Compound; Functional; Remark; Result
melt-quenched amorphous Te0.74Si0.2Al0.06; ML-r²SCAN+D3; a learned potential made the glass; predicted E_gap (excl. tail states) 1.22 eV
melt-quenched amorphous Te0.37Ga0.33Se0.3; ML-r²SCAN+rVV10; a learned potential made the glass; E 27.7 GPa